# Properties predicted by machine learning for materials that may not exist (not simulated directly)

With ML-hybrid DFT (HSE06), we obtain for Li3CeY2Te6 [Pnn2, orthorhombic] a predicted Eg of 2.02 eV.